Estimated by a model fitted to DFT

[ML-r2SCAN+rVV10] P6/mmm ScB2(11-20) on Imm2 Cu2GeTe3(010): work of interfacial separation = 1.66 J m⁻²
[ML-r2SCAN+rVV10] CsF (110) with a TaSi2 (10-10) overlayer (remark: this method failed a lab check: work of separation): work of interfacial separation = 1.26 J m⁻²